Estimated by a model fitted to DFT

ML-predicted r²SCAN+rVV10 gives P-6m2 LiPd(10-10) on P4/mmm NbIr(110) a W<sub>sep</sub> of 4.05 J m⁻².
ML-predicted r²SCAN+rVV10 gives Ag(111) deposited on BaNbO<sub>3</sub>(110) a W<sub>sep</sub> of 0.96 J m⁻².
ML-predicted r²SCAN+rVV10 predicts that ScSb(100) deposited on PtP<sub>2</sub>(100) (remark: this method failed a lab check: work of separation) has a W<sub>sep</sub> of 1.6 J m⁻².
ML-predicted r²SCAN+rVV10 gives TaIrTe<sub>4</sub>(001) deposited on K(111) a W<sub>sep</sub> of 0.77 J m⁻².